Surrogate-model predictions

Calculations on nitrogen incorporated on the oxygen sublattice neighboring a lithium interstitial (N_O–Li_i) in HfO2 (space group #29) with surrogate HSE06 yield an E_b (Fermi level at the host's own trapped hole's level, energy cost of separating the pair) of -0.57 eV.